# Estimates from a network trained on simulations for known or invented materials

When RhMnO$_{4}$·3H$_{2}$O (P6$_{3}$mc) is calculated with ML-r²SCAN+rVV10, the electron effective mass is 6.6 mₑ.
We ran ML-r²SCAN on TiAl/InGaAs$_{2}$ (110) and found that its specific interface energy γ$_{i}$ is 0.38 J/m^2.